ML-r²SCAN+rVV10 predicts that Cu14Sn4P8Au7Se31 in I-42m has an E_form of -0.17 eV atom⁻¹. ML-r²SCAN predicts that Sr8InMg2 in Immm has an E_form of -0.08 eV atom⁻¹.